Calculated results with some random noise added

| crystal | symmetry | system | method | remark | result |
|---|---|---|---|---|---|
| wurtzite GaN | P63mc | Al on Ga's site next to As on N's site | approximate HSE06 hybrid DFT | - | double donor level (2+/1+) above Ev 0.14 eV |
| GaSb | F-43m | Cl migration by the interstitial mechanism, zinc-blende, charge -1 | approximate r2SCAN meta-GGA | - | 3D migration barrier 0.64 eV |
| 4H-SiC | No. 186 | N–Ga complex (N(C)–Ga(Si)) | approximate HSE06 hybrid DFT | - | pairing energy for neutral pair from neutral constituents (energy cost of separating the pair) 3.67 eV |
| monoclinic HfO2 | No. 14 | O–Nb complex (O(i)–Nb(Hf)) | approximate HSE06 hybrid DFT | the host may rearrange around Nb_Hf–O_i(-3) | triple acceptor level (2-/3-) below Ec 0.83 eV |
| HfZrO4 | Pc | Mg on Hf's site next to Si on Hf's site, an ordered alloy | approximate HSE06 hybrid DFT | some electrons of Mg_Hf–Si_Hf(-4) may be the host's own; Mg_Hf–Si_Hf(-4) may not be converged | transition level (2-/4-) above Ev 5.27 eV |
| zinc-blende GaAs | - | migration of the Li interstitial, charge state +1 | approximate r2SCAN meta-GGA | - | 3D migration barrier 0.11 eV |
| Si-I | - | Na–Sn complex (Na(i)–Sn(Si)) | approximate HSE06 hybrid DFT | - | pairing energy for Sn(Si)^{0} + Na(i)^{1+} ⇌ (Sn(Si)–Na(i))^{1+} (energy cost of separating the pair) -0.57 eV |
| low quartz (SiO2) | - | K–C complex (K(i)–C(O)) | approximate HSE06 hybrid DFT | - | pairing energy for C(O)^{0} + K(i)^{1+} ⇌ (C(O)–K(i))^{1+} (energy cost of separating the pair) 0.3 eV |
| WSe2 | P63/mmc | Fe migration by the interstitial mechanism, bulk 2H, charge +1, unpaired electrons: 3 | approximate r2SCAN meta-GGA | - | migration energy barrier Em parallel to the (0 0 1) plane 0.28 eV |
| wurtzite AlN | No. 186 | vacancy–Ga complex (V(N)–Ga(Al)) | approximate HSE06 hybrid DFT | - | pairing energy for Fermi energy at the valence band edge (energy cost of separating the pair) 0.17 eV |
| monoclinic ZrO2 | - | migration of the Ni interstitial, charge state +2 | approximate HSE06 hybrid DFT | At the highest saddle the closed shell isn't the lowest electronic state; If the spin changes on the way, to 2 unpaired electrons, the barrier in r2SCAN could be as low as 3.06 eV; If the spin changes on the way, to 2 unpaired electrons, the barrier in HSE06 could be as low as 2.79 eV | migration energy barrier Em parallel to the (1 0 0) plane 3.64 eV |
| MgO | No. 225 | H–Al complex (H(i)–Al(Mg)) | approximate HSE06 hybrid DFT | - | pairing energy for Al(Mg)^{1+} + H(i)^{1+} ⇌ (Al(Mg)–H(i))^{2+} (energy cost of separating the pair) -0.03 eV |
| argutite (GeO2) | - | vacancy–As complex (V(Ge)–As(Ge)) | approximate HSE06 hybrid DFT | As_Ge–v_Ge can rearrange into a lower defect | triple acceptor level (2-/3-) below Ec 1.95 eV |
| 2H-WS2 | - | vacancy–Cl complex (V(W)–Cl(S)) | approximate HSE06 hybrid DFT | - | pairing energy for Fermi energy at the valence band edge (energy cost of separating the pair) 1.77 eV |
| LaAlO3 | R-3c | He migration by the interstitial mechanism, rhombohedral, charge 0 | approximate r2SCAN meta-GGA | - | 3D migration barrier 0.64 eV |
| alpha-SnO | - | K–Ga complex (K(Sn)–Ga(Sn)) | approximate HSE06 hybrid DFT | - | pairing energy for Fermi energy at the conduction band edge (energy cost of separating the pair) -0.19 eV |